Estimated by a model fitted to DFT

Within ML-predicted HSE06, an extra, interstitial potassium atom beside antimony in place of one carbon atom in 3C-SiC is found to have a binding energy in the neutral charge state of -0.27 eV. Within estimated HSE06, the nearest-neighbour configuration of B on the La sublattice and the O vacancy in hexagonal La2O3 is found to have a binding energy (positive if they attract) (B_La(-2) + v_O(-1) → B_La–v_O(-3)) of 0.77 eV. Al on Hf's site next to Mo on Hf's site in HfO2 in Pca21 was studied in ML-predicted HSE06, where its binding energy (positive if they attract) (between neutral defects) equals 2.56 eV. Within ML-HSE06, a vacancy of Si next to interstitial Ni in silicon is found to have a binding energy (positive if they attract) (Fermi level at mid-gap) of 1.34 eV. The V_N-Ni_i complex in wurtzite GaN was studied in surrogate HSE06, where its energy lowering upon pairing, v_N(+1) + Ni_i(+2) → v_N–Ni_i(+3) equals -0.3 eV. Within ML-HSE06, the Cd_Si-Li_i pair in beta-Si3N4 is found to have an association energy for Cd_Si(-2) + Li_i(-1) → Cd_Si–Li_i(-3) of -0.21 eV. The Fe_i defect immediately neighbouring P on the Si sublattice in low quartz (SiO2) was studied in ML-estimated HSE06, where its energy lowering upon pairing, P_Si(-1) + Fe_i(0) → P_Si–Fe_i(-1) equals 1.14 eV. The first-neighbour pair formed by the N_i defect and one Ag atom in place of a host Mg atom in MgO in Fm-3m was studied in ML-estimated HSE06, where its binding energy (positive if they attract) (Ag_Mg(0) + N_i(0) → Ag_Mg–N_i(0)) equals 1.08 eV. The Ta_Ga-V_Ga complex in β-Ga2O3 was studied in surrogate HSE06, where its complex binding energy with E_F at the conduction band's bottom equals 1.55 eV. Mn on B's site next to P on B's site in cubic BAs in F-43m was studied in ML-HSE06, where its Fermi-level-dependent binding energy at the conduction band's bottom equals 0.28 eV. Within estimated HSE06, Sn substituting for Al next to Zn at an Al site in sapphire (Al2O3) is found to have an equilibrium binding energy at the valence band's top of -0.3 eV. One Hf atom in place of a host Al atom with a single As atom replacing N as its nearest neighbour in wurtzite AlN was studied in estimated HSE06, where its binding energy (positive if they attract) (As_N(+3) + Hf_Al(+1) → As_N–Hf_Al(+4)) equals -1.02 eV. A single O vacancy directly beside a single O vacancy in monoclinic ZrO2 was studied in ML-estimated HSE06, where its binding energy for all-neutral constituents equals 0.12 eV. A single W atom replacing Y and the C_i defect side by side in cubic Y2O3 in Ia-3 was studied in ML-predicted HSE06, where its defect-pair binding energy for W_Y(+2) + C_i(0) → W_Y–C_i(+2) equals 1.55 eV. Within ML-estimated HSE06, P at an O site paired with a vacant O site in Hf0.5Zr0.5O2 in hafnia's polar orthorhombic form, with Hf and Zr in alternate (001) planes is found to have a binding energy (attraction positive) for P_O(+3) + v_O(+2) → P_O–v_O(+5) of 0.15 eV. Within estimated HSE06, the Fe_i defect in the first coordination shell of F at a site normally held by O in bixbyite In2O3 is found to have a neutral binding energy of 0.14 eV.